Surrogate-model predictions

surrogate r²SCAN+rVV10 predicts that RbLuS2(0001) [R-3m]/Er2O2Se(0001) [P-3m1] has an ideal work of separation (W_sep) of 0.27 J m⁻².
surrogate r²SCAN+rVV10 predicts that Ti2GaC(0001) [P63/mmc]/Rb2SnCl6(111) [Fm-3m] (remark: this method failed a lab check: work of separation) has an ideal work of separation (W_sep) of 2.49 J m⁻².
surrogate r²SCAN+rVV10 predicts that W(110) [Im-3m]/NbAs(001) [I41md] has an ideal work of separation (W_sep) of 4.98 J m⁻².
surrogate r²SCAN+rVV10 predicts that Tc(10-10) [P63/mmc]/Cr5B3(001) [I4/mcm] has an ideal work of separation (W_sep) of 5.92 J m⁻².
surrogate r²SCAN+rVV10 gives Li(110) [Im-3m]/Ga(111) [Cmce] an ideal work of separation (W_sep) of 1.84 J m⁻².
surrogate r²SCAN+rVV10 gives Pbcm TlF(100) on R-3c TeO3(01-12) an ideal work of separation (W_sep) of 0.81 J m⁻².
surrogate r²SCAN+rVV10 predicts that TiAl3(101) [I4/mmm]/MoO2(101) [P42/mnm] has an ideal work of separation (W_sep) of 3.31 J m⁻².
surrogate r²SCAN+rVV10 predicts that ThGe(100) [Fm-3m]/Cr(110) [Im-3m] has an ideal work of separation (W_sep) of 2.75 J m⁻².